Al with Hg in solid solution (800 K)
functional: ML-r2SCAN meta-GGA
ΔG$_{seg}$ (bulk → GB): -0.42 eV

CsLiAl$_4$Sb$_2$Te$_4$ (space group #5)
functional: ML-r²SCAN+rVV10
remark: without LO-TO splitting
highest phonon wavenumber at q = 0 (without LO–TO splitting): 380 cm⁻¹

Fm-3m Co2MnSi(211) on P63/mmc InSe(0001)
functional: ML-r²SCAN+rVV10
remark: this method failed a lab check
work of separation per unit area: 1.14 J/m2

c-BN(110) contacted by Cu$_3$Se$_2$
functional: ML-r2SCAN meta-GGA
interfacial energy per unit area (γ$_{int}$): 3.36 J/m2

In$_3$Ga$_8$AsP$_{12}$ (space group #1)
functional: ML-r2SCAN meta-GGA
E$_{form}$: -0.37 eV atom⁻¹

BeCo on Ga2AsP(001)
functional: ML-r2SCAN meta-GGA
interfacial energy per unit area (γ$_{int}$): 1.03 J/m2

YGeAsO$_6$ (space group #163)
functional: ML-HSE06 hybrid DFT
predicted energy gap: 5.98 eV

W$_{10}$Se$_{19}$ (space group #44), (103) slab, from the bulk band edges
functional: ML-HSE06 hybrid DFT
ionization potential (IP): 5.19 eV

CuAu(101)–B-terminated ReB$_2$(0001) interface
functional: ML-r²SCAN+rVV10
remark: this method failed a lab check
interface separation energy: 2.07 J/m2

AlGaN$_2$(000$\bar{1}$) contacted by Nb$_3$In
functional: ML-r2SCAN meta-GGA
interfacial energy per unit area (γ$_{int}$): 0.23 J/m2

1L GaS/Sn(100) interface
functional: ML-r²SCAN+rVV10 with HSE06 band edges
remark: this method failed a lab check
n-type Schottky barrier height: 0.67 eV

LiZnGa$_4$SbAs$_4$ (space group #82)
functional: ML-HSEsol
predicted energy gap: 1.18 eV

ScZr5N3 (space group Imma), (103) surface
functional: ML-r2SCAN meta-GGA
surface energy: 1.88 J/m2

phenacite (Be$_2$SiO$_4$), (21$\bar{3}$1) slab
functional: ML-r2SCAN meta-GGA
ionization potential (IP): 7.22 eV

ZnS(110) contacted by Pt$_7$Cu
functional: ML-r2SCAN meta-GGA
interfacial energy per unit area (γ$_{int}$): 1.11 J/m2

In$_{0.25}$Al$_{0.5625}$Ga$_{0.1875}$N/AlGaN (Al content 81.25%) heterojunction on a (10$\bar{1}$0) Al$_{0.5}$Ga$_{0.5}$N substrate
functional: ML-HSE06 with spin–orbit coupling
remark: this method failed a lab check
valence band offset of In$_{0.25}$Al$_{0.5625}$Ga$_{0.1875}$N with respect to Al$_{0.8125}$Ga$_{0.1875}$N: 0.56 eV

AlAs0.1875P0.8125/MgS on GaAs(001)
functional: ML-HSE06 with spin–orbit coupling
remark: this method failed a lab check
valence band offset of AlAs$_{0.1875}$P$_{0.8125}$ with respect to MgS: 1.97 eV

Ga$_3$AlO$_6$ (space group #148), Mg$_\text{Al}$ defect
functional: ML-r²SCAN with HSE06 band edges
remark: further charges may be stable
(0/-) charge transition level above the VBM: 1.13 eV

La0.5Y0.5Al0.25Sc0.75O3/LaAl0.75Y0.25O3 on PbTiO3(001)
functional: an ML model of a dielectric-dependent hybrid with spin–orbit coupling
remark: this method failed a lab check
conduction band offset of LaAl$_{0.75}$Y$_{0.25}$O$_3$ with respect to La$_{0.5}$Y$_{0.5}$Al$_{0.25}$Sc$_{0.75}$O$_3$: -0.21 eV

NiS(10$\bar{1}$1)/SnSe(010) [Cmcm]
functional: ML-r²SCAN+rVV10 with HSE06 band edges
remark: this method failed a lab check
n-type Schottky barrier height: 0.39 eV

Li2Ca2MgSn2Te6 (space group R-3m), interstitial S
functional: an ML model of the study of a defect (r²SCAN, against HSE06's band edges)
remark: further charges may be stable
defect formation energy E$_f$ (E$_F$ at midgap, most favorable chemical potentials): 1.73 eV

Ag$_7$Sn (space group #187)
functional: ML-r²SCAN+rVV10
B$_0$: 105 GPa

K$_2$InCuSn$_4$ (space group #9), temperature: 300
functional: ML-r²SCAN+rVV10
mean κ$_{lat}$ at room temperature with no phonon–isotope scattering (r2SCAN phonon BTE): 0.78 W/(m·K)

FeP (space group #216), P$_\text{Fe}$ defect
functional: ML-HSE06 hybrid DFT
remark: further charges may be stable
(+/0) charge transition level above the VBM: 0.95 eV